Crystal  Functional  Remark  Refractive index at 633 nm
HfAlLaON glass (32.4 at.% Hf, 1.8 at.% Al, 1.4 at.% La, 54.1 at.% O and 10.3 at.% N)  ML-r2SCAN with HSE06's shift  a learned potential made the glass; this method failed a lab check  2.199
lanthanum boron silicon oxide glass (B/(La+B+Si) = 0.29, Si/(La+B+Si) = 0.25)  ML-r2SCAN with HSE06's shift  a learned potential made the glass; this method failed a lab check  1.813
amorphous Co83La17 oxide  ML-r2SCAN with HSE06's shift  a learned potential made the glass; this method failed a lab check  2.071
silicon zirconium scandium aluminum oxide glass (Zr/(Si+Zr+Sc+Al) = 0.22, Sc/(Si+Zr+Sc+Al) = 0.13, Al/(Si+Zr+Sc+Al) = 0.1)  ML-r2SCAN with HSE06's shift  a learned potential made the glass; this method failed a lab check  1.707
silicon aluminum oxide glass (Al/(Si+Al) = 0.23)  ML-r2SCAN with HSE06's shift  a learned potential made the glass; this method failed a lab check  1.490
non-crystalline Mo–Si (63 at.% Mo and 37 at.% Si, ρ = 2.608 g/cm³)  ML-r2SCAN with HSE06's shift  a learned potential made the glass; this method failed a lab check  2.69
HfLaON glass (25.9 at.% Hf, 10.1 at.% La, 58.3 at.% O and 5.8 at.% N)  ML-r2SCAN with HSE06's shift  a learned potential made the glass; this method failed a lab check  2.135
tantalum titanium germanium oxide glass (Ti/(Ta+Ti+Ge) = 0.15, Ge/(Ta+Ti+Ge) = 0.11)  ML-r2SCAN with HSE06's shift  a learned potential made the glass; this method failed a lab check  2.095
amorphous As59Ge25Al16 oxide  ML-r2SCAN with HSE06's shift  a learned potential made the glass; this method failed a lab check  1.709
TiBON glass (23.3 at.% Ti, 14.9 at.% B, 47.6 at.% O and 14.2 at.% N)  ML-r2SCAN with HSE06's shift  a learned potential made the glass; this method failed a lab check  2.278
titanium lead oxide glass (Pb/(Ti+Pb) = 0.09)  ML-r2SCAN with HSE06's shift  a learned potential made the glass; this method failed a lab check  2.441
amorphous Ta66Zr34 oxide  ML-r2SCAN with HSE06's shift  a learned potential made the glass; this method failed a lab check  2.138
ZrHfON glass (20.2 at.% Zr, 15.8 at.% Hf, 48 at.% O and 16 at.% N)  ML-r2SCAN with HSE06's shift  a learned potential made the glass; this method failed a lab check  2.370
silicon lithium aluminum oxide glass (Li/(Si+Li+Al) = 0.27, Al/(Si+Li+Al) = 0.14)  ML-r2SCAN with HSE06's shift  a learned potential made the glass; this method failed a lab check  1.517
lanthanum phosphorus oxide glass (P/(La+P) = 0.16)  ML-r2SCAN with HSE06's shift  a learned potential made the glass; this method failed a lab check  1.997
amorphous Zr53Ca29Mg18 oxide  ML-r2SCAN with HSE06's shift  a learned potential made the glass; this method failed a lab check  1.997
hafnium silicon aluminum oxide glass (Si/(Hf+Si+Al) = 0.18, Al/(Hf+Si+Al) = 0.06)  ML-r2SCAN with HSE06's shift  a learned potential made the glass; this method failed a lab check  1.966
zinc tin gallium aluminum oxide glass (Sn/(Zn+Sn+Ga+Al) = 0.22, Ga/(Zn+Sn+Ga+Al) = 0.15, Al/(Zn+Sn+Ga+Al) = 0.12)  ML-r2SCAN with HSE06's shift  a learned potential made the glass; this method failed a lab check  1.971
amorphous Ti57Ta32Nb7Si4 oxide  ML-r2SCAN with HSE06's shift  a learned potential made the glass; this method failed a lab check  2.251
amorphous Al69W31 oxide  ML-r2SCAN with HSE06's shift  a learned potential made the glass; this method failed a lab check  1.786
amorphous B56N22H22 at 1.816 g/cm³  ML-r2SCAN with HSE06's shift  a learned potential made the glass; this method failed a lab check  2.328
zinc gallium silicon hafnium oxide glass (Ga/(Zn+Ga+Si+Hf) = 0.23, Si/(Zn+Ga+Si+Hf) = 0.2, Hf/(Zn+Ga+Si+Hf) = 0.04)  ML-r2SCAN with HSE06's shift  a learned potential made the glass; this method failed a lab check  1.833
amorphous Si29In26Zn24Ga21 oxide  ML-r2SCAN with HSE06's shift  a learned potential made the glass; this method failed a lab check  1.823
silicon aluminum lithium titanium oxide glass (Al/(Si+Al+Li+Ti) = 0.18, Li/(Si+Al+Li+Ti) = 0.16, Ti/(Si+Al+Li+Ti) = 0.07)  ML-r2SCAN with HSE06's shift  a learned potential made the glass; this method failed a lab check  1.563